Estimates from a network trained on simulations:

orthorhombic cesium metaborate (CsBO2) (Pnma) by ML-r²SCAN+rVV10 shifted to the HSE06 gap => birefringence Δn at 589 nm 0.064
hexagonal Ba2InTe5Y (P63) by ML-r²SCAN+rVV10 shifted to the HSE06 gap => birefringence Δn at 589 nm 0.190
orthorhombic C4H2O3 (P212121) by ML-r²SCAN+rVV10 shifted to the HSE06 gap => birefringence Δn at 589 nm 0.27
triclinic Cs3Mo4O16P3 (P1) by ML-r²SCAN+U shifted to the HSE06 gap => birefringence Δn at 589 nm 0.153
tetragonal AsKLi2Se4 (I-42m) by ML-r²SCAN shifted to the HSE06 gap => birefringence Δn at 589 nm 0.077
triclinic C16H30InO6 (P-1) by ML-r²SCAN+rVV10 shifted to the HSE06 gap => birefringence Δn at 589 nm 0.102
monoclinic Ba6Se5Te (C2/m) by ML-r²SCAN+rVV10 shifted to the HSE06 gap => birefringence Δn at 589 nm 0.0018
hexagonal Cs4I12Rb2Se3 (P-6) by ML-r²SCAN+rVV10 shifted to the HSE06 gap => birefringence Δn at 589 nm 0.85
BaSr2CaO4 (C2) by ML-r²SCAN+rVV10 shifted to the HSE06 gap => birefringence Δn at 589 nm 0.0066
orthorhombic H4MgNa2 (Pnma) by ML-r²SCAN shifted to the HSE06 gap => birefringence Δn at 589 nm 0.0130
monoclinic Mo2O8Pu (C2/m) by ML-r²SCAN+U+rVV10 shifted to the HSE06 gap => birefringence Δn at 589 nm 0.122
orthorhombic MgO4TiV (Imma) by ML-r²SCAN+U shifted to the HSE06 gap => birefringence Δn at 589 nm 0.64
monoclinic Ge11H14N2O2 (C2/c) by ML-r²SCAN+rVV10 shifted to the HSE06 gap => birefringence Δn at 589 nm 0.177
trigonal K2Mo6NaO24Tm3 (P3m1) by ML-r²SCAN+U shifted to the HSE06 gap => birefringence Δn at 589 nm 0.0171
C12H17BrFNO (P21) by ML-r²SCAN+rVV10 shifted to the HSE06 gap => birefringence Δn at 589 nm 0.127
KGaPt3O8 (Cm) by ML-r²SCAN shifted to the HSE06 gap => birefringence Δn at 589 nm 0.27